LiNb2InTe2Se2 (I-4m2) by ML-r2SCAN (remark: without LO-TO splitting) -> ω_max(Γ) 347 1/cm
cadmium orthosilicate (Cd2SiO4) (Pbca) by ML-r2SCANh (remark: without LO-TO splitting) -> ω_max(Γ) 988 1/cm
HgZn4Si5As10 (C2) by ML-r2SCAN (remark: without LO-TO splitting) -> ω_max(Γ) 408 1/cm
Li11IrRu7O18 (Pnnm) by ML-r2SCAN+U (remark: without LO-TO splitting) -> ω_max(Γ) 694 1/cm